Approximate values from a learned model:

ML-r²SCAN and r²SCAN+rVV10 predicts that Co2OS7W2 in P2 has an electronic polarizability α_e of 42.7 Å³ per formula unit.
ML-hybrid DFT (HSE06) gives BiGd3I4O4 in Amm2 an electronic polarizability α_e of 38.9 Å³ per formula unit.
ML-hybrid DFT (HSE06) predicts that BO8SmTi2 in P-1 has an electronic polarizability α_e of 16.0 Å³ per formula unit.
ML-hybrid DFT (HSE06) predicts that Mg(AlF4)2 in C2/m has an electronic polarizability α_e of 6.8 Å³ per formula unit.
ML-DFT (r2SCAN) gives Ba3N8O6V6 in P-3 an electronic polarizability α_e of 47.4 Å³ per formula unit.
ML-DFT (r2SCAN) predicts that As2O10Pb2SnSr in C2/c has an electronic polarizability α_e of 28.2 Å³ per formula unit.
ML-hybrid DFT (HSE06) predicts that BaGa4S10SrZn2 in Cm has an electronic polarizability α_e of 52.4 Å³ per formula unit.
ML-hybrid DFT (HSE06) predicts that Hf3O7P4Ra2S16Ti2 in C2/c has an electronic polarizability α_e of 77 Å³ per formula unit.
ML-DFT (r2SCAN) gives BaO14P4Rh2 in P-1 an electronic polarizability α_e of 28.7 Å³ per formula unit.
ML-hybrid DFT (HSE06) predicts that F2In2N2O8Sr in P212121 has an electronic polarizability α_e of 16.0 Å³ per formula unit.
ML-hybrid DFT (HSE06) gives F6O9Si2TiY4 in Cmcm an electronic polarizability α_e of 25.6 Å³ per formula unit.
ML-hybrid DFT (HSE06) gives actinium chloride (AcCl3) in P-3c1 an electronic polarizability α_e of 11.5 Å³ per formula unit.
ML-r²SCAN+rVV10 and HSE06 gives Cl5Cs2ORh in Cmcm an electronic polarizability α_e of 25.3 Å³ per formula unit.
ML-r²SCAN and HSE06 gives gadolinium erbium tin oxide (GdErSn2O7) in P1 an electronic polarizability α_e of 16.9 Å³ per formula unit.
ML-r²SCAN and HSE06 gives Gd2Ge2O7 in P41212 an electronic polarizability α_e of 16.0 Å³ per formula unit.
ML-DFT (r2SCAN) predicts that K4Hf5O12 in P-3m1 has an electronic polarizability α_e of 34.7 Å³ per formula unit.